Zn2TiRuO6 (space group #62) by ML-r²SCAN -> zero-point energy 63.9 meV atom⁻¹
Zn2W3Si (space group #194), point defect V_Zn[0], Zn-rich regime by ML-r²SCAN -> unrelaxed formation energy E_f 1.80 eV
strontium scandate (SrSc2O4) (space group #63) by ML-r2SCAN+rVV10 -> predicted dE_g/d ln V 1.14 eV
SrSnFeSe3 (space group #82) by ML-r²SCAN -> Eg (r2SCAN, no SOC) 0.78 eV